Formula & Symmetry & System & Functional & Remark & Result \\
\hline
Y$_{2}$Fe$_{3}$Ge$_{5}$ (101) surface & Ibam, no. 72 & - & ML-BEEF-vdW, on RPBE's structures & - & BEEF-vdW adsorption energy of CH$_{3}$ 0.54 eV \\
La$_{2}$K$_{2}$O$_{2}$TeSe & P4mm, no. 99 & substitutional iodine on the oxygen site (I$_{O}$), at the defect's most favorable μ limit & ML-r2SCAN with HSE06 band edges & further charges may be stable & defect formation energy with E$_{F}$ halfway between the VBM and CBM 2.00 eV \\
MgCd$_{2}$Te$_{2}$S & Imm2, no. 44 & - & ML-r2SCAN+rVV10 & - & shear modulus 14.6 GPa \\
a-Si$_{0.6}$Al$_{0.4}$N$_{1.2}$ gate dielectric on InGaAs$_{2}$ & - & - & ML-r2SCAN with hybrid band edges & a learned potential made the glass; this method failed a lab check & CBO (Si$_{0.6}$Al$_{0.4}$N$_{1.2}$ minus InGaAs$_{2}$) 2.51 eV \\
Nb14RuIr & Cmmm & - & ML-r²SCAN & - & shear modulus 57 GPa \\
amorphous SiO$_{2}$/HfO$_{2}$ with a mixed-oxide dipole layer (75% Ac, 25% Nd) & - & - & ML-r²SCAN & a learned potential made the glass; this method failed a lab check; the HfO2 is largely crystalline & V$_{th}$ shift -0.595 V \\
CoSi$_{2}$/O-terminated diamond(110) contact & - & - & ML-r²SCAN & - & interface energy E$_{int}$ -1.86 J/m² \\
Na$_{4}$UO$_{2}$(CO$_{3}$)$_{3}$ & P$\bar{3}$c1, no. 165 & - & ML-HSE06 & - & predicted energy band gap 4.16 eV \\